Crystal, Functional, Remark, Valence-band edge of the film above that of the substrate [eV]
ferroelectric orthorhombic ZrO2(110) grown on KHgF3(110), ML-r2SCAN+rVV10 with HSE06 band edges, -, -0.3
F-43m GaP(110) on Pm-3m KMgF3(100), ML-r2SCAN+rVV10 with HSE06 band edges, -, 4.2
Cmc21 BaMgF4(010) on F-43m BeSe(110), ML-r2SCAN+rVV10 with HSE06 band edges, -, -5.3
CdF2(111) grown on hexagonal Si3N4(10-10), ML-r2SCAN+rVV10 with HSE06 band edges, -, -3.2
GdNbO4(010) grown on AgTcO4(001), ML-r2SCAN+rVV10 with HSE06 band edges, 4f levels left out, -0.5
SrO(100) grown on DyCl3(010), ML-r2SCAN+rVV10 with HSE06 band edges, 4f levels left out, 3.2
"Fd-3m Ge(100) on F-43m ScPtSb(110), fit 3", ML-r2SCAN+rVV10 with HSE06 band edges, -, -0.2
CsCuO(100) grown on Ag2ZnSnS4(001), ML-r2SCAN+rVV10 with HSE06 band edges, -, 0.6
NaScO2(0001) grown on AlGaN2(100) [wurtzite (11-20)], ML-r2SCAN+rVV10 with HSE06 band edges, -, 1.3
NaCl(100) grown on Cu2CdSiTe4(103), ML-r2SCAN+rVV10 with HSE06 band edges, -, -3.3
KLuS2(10-14) grown on hexagonal CdSe(10-10), ML-r2SCAN+rVV10 with HSE06 band edges, -, -0.3
WSe2(0001) grown on SnSb2Te4(0001), ML-r2SCAN+rVV10 with HSE06 band edges, -, -0.4
Ga4GeO8(001) grown on HfS2(0001), ML-r2SCAN+rVV10 with HSE06 band edges, -, -2.5
"ferroelectric orthorhombic HfO2(110) grown on SrGa2Te4(110), lattice match 2", ML-r2SCAN+rVV10 with HSE06 band edges, -, -2.8
P4/nmm LaOBr(001) on F-43m CdTe(100), ML-r2SCAN+rVV10 with HSE06 band edges, -, -2.7
P21/m TiS3(001) on Cmc21 BaMgF4(010), ML-r2SCAN+rVV10 with HSE06 band edges, -, 4.2
Rb2TeCl6(110) grown on NaBr(100), ML-r2SCAN+rVV10 with HSE06 band edges, -, -0.1
LiBr(110) grown on TiO2(112) [I4_1/amd], ML-r2SCAN+rVV10 with HSE06 band edges, -, 1.3
"P63mc AlN(11-20) on Cmc21 Cs2S3(010), fit 2", ML-r2SCAN+rVV10 with HSE06 band edges, -, -1.4
Ag2GeS3(100) grown on In2Se3(10-10), ML-r2SCAN+rVV10 with HSE06 band edges, -, 0.0
BiSe2(10-1) grown on cubic GeTe(100), ML-r2SCAN+rVV10 with HSE06 band edges, -, -1.1
I-42d ZnGeAs2(101) on P41212 SiO2(101), ML-r2SCAN+rVV10 with HSE06 band edges, -, 4.0
Ga7Te10(01-12) grown on Y2O3(110), ML-r2SCAN+rVV10 with HSE06 band edges, -, 2.3
"InSe(0001) [P6_3/mmc] grown on SrBiO3(10-1), lattice match 2", ML-r2SCAN+rVV10 with HSE06 band edges, -, -0.5